Neural-network predictions for materials that may not exist (not simulated directly)

[ML-r2SCAN with hybrid band edges] amorphous Ba0.5Si0.5O1.29N0.14 on Ge (remark: a learned potential made the glass; this method failed a lab check): conduction band discontinuity (Ba0.5Si0.5O1.29N0.14 relative to Ge) = 2.85 eV
[ML-r2SCAN with hybrid band edges, after melting in r2SCAN] GaAs covered by a-Nb0.6Hf0.4O2.3 (remark: this method failed a lab check): conduction band discontinuity (Nb0.6Hf0.4O2.3 relative to GaAs) = 0.87 eV
[ML-r2SCAN with hybrid band edges] 4H-SiC covered by a-Sc0.8P0.2O1.7 (remark: a learned potential made the glass; this method failed a lab check): conduction band discontinuity (Sc0.8P0.2O1.7 relative to 4H-SiC) = 1.41 eV
[ML-r2SCAN with hybrid band edges] SiGe covered by a-Si0.7B0.3O1.85 (remark: a learned potential made the glass; this method failed a lab check): conduction band discontinuity (Si0.7B0.3O1.85 relative to SiGe) = 3.87 eV